Surrogate-model predictions for real and hypothetical materials:

Crystal, Symmetry, Case, Method, Remark, Result
rhombohedral vanadium platinum silicide VPtSi₂, R3̄m, -, ML-DFT (r2SCAN), -, shear modulus 72 GPa
SnIrO4, Cmmm, (010) surface, ML-r2SCAN+rVV10, -, work function 6.2 eV
Fm3̄m Rb₂O (111) covered by P3̄m1 MgI₂ (0001), -, -, ML-r2SCAN+rVV10, this method failed a lab check, work of separation 0.2 J/m²
junction between PbGe₀.₅Hf₀.₅O₃ and BiScO₃ (substrate: KTa₀.₇₅Nb₀.₂₅O₃(001)), -, -, an ML model of a dielectric-dependent hybrid with spin–orbit coupling, this method failed a lab check, hole barrier from the first layer into the second -0.1 eV
Au3TaTe4, P-43m, -, ML-r2SCAN+rVV10, -, mean lattice thermal conductivity with one isotope of each element at 300 K by the Boltzmann equation in r2SCAN 2.2 W/(m K)
(001) orthorhombic CaLaSi₄Ni₅Ru surface, Pmmm, -, ML-DFT (r2SCAN), -, adsorption energy of F by r2SCAN -2.6 eV
monoclinic magnesium zirconium gold telluride MgZr₃Au₂Te₁₂, Pm, -, ML-DFT (r2SCAN), -, shear modulus 14 GPa
1L arsenene/Ru (0001) interface, -, -, ML-r2SCAN+rVV10, -, unrelaxed work of separation 2.0 J/m²